formula, space group, method, predicted band gap Eg [eV]
Sc₂TeSe, "Imma, No. 74", ML-r²SCAN, 0.00
V2ZnSi3, P4/mmm, ML-PBEsol, 0.00
magnesium gallate (MgGa₂O₄), "Cm, No. 8", ML-r2SCANh, 4.29
CsAlI3, P21/c, ML-r²SCAN, 3.62
Ce₃Cu₅Se₈, "R3̄m, No. 166", ML-r2SCAN+rVV10, 0.00
Au₃Ga₃V₁₀, "C2/m, No. 12", ML-r2SCAN+rVV10, 0.00
Ba3CuZn3, Cmmm, ML-r2SCAN+rVV10, 0.00
InZnMgAgTe₄, "P1̄, No. 2", ML-r2SCAN+rVV10, 1.34